Estimates, from a fitted model

# ML-estimated elastic stiffness constant C11 [GPa]; ML-estimated polycrystalline Young's modulus [GPa]; ML-estimated volume per atom V₀ [Å³ per atom]; ML-estimated Debye temperature [K]; ML-estimated melting temperature [kelvin]
DyAu2Cr2C, 222 156 15.71 276 1700
Cr₀.₉V₀.₁, 380 288 12.07 594 2000
KSb₃F₁₆, 34.7 28.8 15.06 223 520
KCsCl2, 37.9 21.8 34.9 176 920
Y₂CN₄Pb, 160 101 15.40 307 1700
HfBi₃, 94 56 28.4 142 1000
Li₀.₁Na₀.₉ClO₃, 48.8 34.0 14.06 326 550
CeSn₁₂Ru₄, 168 126 21.8 254 1400